1. C$_{2}$H$_{3}$BaN$_{4}$O$_{4}$ (P2$_{1}$/c, no. 14): ML-r²SCAN+rVV10 shifted to the HSE06 gap efficiency of an ideal solar cell 0.5 μm thick by direct absorption 0 %
2. NbZnNi$_{2}$PO$_{8}$ (P1, no. 1): ML-r²SCAN shifted to the HSE06 gap efficiency of an ideal solar cell 0.5 μm thick by direct absorption 0 %